These calculated values have been blurred a little, so none is exact.

The approximate r²SCAN data give the ΔG$_{seg}$ at grain boundaries for the Ba impurity in Pd at T = 850 K as -1.6 eV.
Using approximate r²SCAN, we find that the ΔG$_{seg}$ at grain boundaries for the I impurity in Ag at T = 850 K is about -0.45 eV.
The approximate r²SCAN value of the ΔG$_{seg}$ at grain boundaries for Tc in Co at 400 K is about -0.32 eV.
The table lists the approximate r²SCAN ΔG$_{seg}$ at grain boundaries for In in Au at 550 K as -0.51 eV.
For In dissolved in Co (hcp) at 600 K, approximate r²SCAN gives the ΔG$_{seg}$ at grain boundaries as -0.4 eV.
The entry for the Cl impurity in Au at T = 400 K records the approximate r²SCAN ΔG$_{seg}$ at grain boundaries as about -0.5 eV.
For the ΔG$_{seg}$ at grain boundaries for the La impurity in Mo at T = 900 K, the approximate r²SCAN value is -1.94 eV.
The entry for the O impurity in Al at T = 850 K records the approximate r²SCAN ΔG$_{seg}$ at grain boundaries as -0.26 eV.
The short answer is that the approximate r²SCAN ΔG$_{seg}$ at grain boundaries for the Zr impurity in Mo at T = 500 K is -0.55 eV.
With the approximate r²SCAN functional, the ΔG$_{seg}$ at grain boundaries for the Be impurity in Ni at T = 500 K works out to -0.49 eV.
The predicted ΔG$_{seg}$ at grain boundaries for the Te impurity in Rh at T = 700 K, using approximate r²SCAN, is about -1.1 eV.
In the case of the La impurity in Ti at T = 900 K, the ΔG$_{seg}$ at grain boundaries from approximate r²SCAN is -0.37 eV.
In this work, the ΔG$_{seg}$ at grain boundaries for the La impurity in Ag at T = 500 K at the approximate r²SCAN level is about -1.00 eV.
